Approximate values from a learned model for real and hypothetical materials:

[ML-r2SCAN] CoAu₄Cu₅(011) surface [No. 2]: electron work function = 4.82 eV